All values below are estimates from a machine-learned model of what the named method would give, not calculations or measurements. Some random noise has been added.

Evaluating the segregation energy (negative when the best interface site is more stable than a site inside the semiconductor) for the Mg_Si substitutional defect at the plane of contact between TiAl2 (relaxed from COD 1528043) and Si(100) (remark: an idealized interface) with ML-r²SCAN gives -1.9 eV.
Question: For an interface between CoAl and Si(100) containing tellurium occupying one Si site (remark: an idealized interface), what is the interface segregation energy (lowest-energy interface site minus semiconductor bulk site) in ML-r²SCAN? Answer: about -1.5 eV.
What does ML-r²SCAN give for the segregation energy (final minus initial energy as the dopant leaves the semiconductor interior for the best interface site) of a single tungsten interstitial at the PdGa5/Si(110) interface (remark: an idealized interface)? about -2.0 eV.
Q: What is the ML-r²SCAN interface segregation energy (referenced to the dopant inside the semiconductor, negative if the best interface site attracts it) for antimony on the Ge sublattice placed at the Tl-on-Ge(100) interface (remark: an idealized interface)? A: -1.6 eV.
What does ML-r²SCAN give for the dopant segregation energy (best interface site relative to the semiconductor interior, negative if the interface is preferred) of the RhIn (relaxed from COD 1539275)/Si(100) interface with the W_i defect (remark: an idealized interface)? -1.98 eV.
Using ML-r²SCAN, we find that the bulk-to-interface segregation energy for a single manganese interstitial located at the SiGe(100)/NiAs (NiAs type) boundary (remark: an idealized interface) is -2.2 eV.
With the ML-r²SCAN functional, the dopant segregation energy for a substitutional phosphorus atom at the Si(110) face beneath a layer of TaRh3 (remark: an idealized interface) works out to -1.0 eV.
For a system consisting of germanium on a host lattice site at an interface site in the Hf2Au/Si(110) stack (remark: an idealized interface), the ML-r²SCAN segregation energy (negative when the best interface site is more stable than a site inside the semiconductor) is -0.09 eV.
Based on ML-r²SCAN, the dopant segregation energy for one boron atom in an interstitial position located at the Si3Ge(001)/Al2O3 boundary (remark: an idealized interface; a learned potential made the glass) is estimated at -1.9 eV.
